Within ML-r2SCAN+rVV10 with HSE06 band edges, P63/mmc BN(0001) on I4mm Pb2ZrTiO6(110) [perovskite (100)] is found to have a band offset VBM(BN) − VBM(Pb$_2$ZrTiO$_6$) of -1.03 eV.

a film of NaF (100) on CuInS$_2$ (110) was studied in ML-r2SCAN+rVV10 with HSE06 band edges, where its band offset VBM(NaF) − VBM(CuInS$_2$) equals -4.38 eV.

a film of rhombohedral InSe (0001) on BaMg$_2$P$_2$ (0001) was studied in ML-r2SCAN+rVV10 with HSE06 band edges, where its band offset VBM(InSe) − VBM(BaMg$_2$P$_2$) equals -1.10 eV.

Within ML-r2SCAN+rVV10 with HSE06 band edges, a film of BaMg$_2$Bi$_2$ (0001) on SnO$_2$ (100) is found to have a band offset VBM(BaMg$_2$Bi$_2$) − VBM(SnO$_2$) of 3.74 eV.

a film of Si (111) on GaGeTe (0001) was studied in ML-r2SCAN+rVV10 with HSE06 band edges, where its band offset VBM(Si) − VBM(GaGeTe) equals -0.28 eV.

Fm-3m BaTe(100) on R-3m RbNdO2(0001) was studied in ML-r2SCAN+rVV10 with HSE06 band edges (remark: 4f levels left out), where its band offset VBM(BaTe) − VBM(RbNdO$_2$) equals -1.48 eV.

a film of BaF$_2$ (111) on Ba$_4$As$_2$O (001) was studied in ML-r2SCAN+rVV10 with HSE06 band edges, where its band offset VBM(BaF$_2$) − VBM(Ba$_4$As$_2$O) equals -5.93 eV.

a film of GdTaO$_4$ (001) on CaTiO$_3$ (010) was studied in ML-r2SCAN+rVV10 with HSE06 band edges (remark: 4f levels left out), where its band offset VBM(GdTaO$_4$) − VBM(CaTiO$_3$) equals -0.44 eV.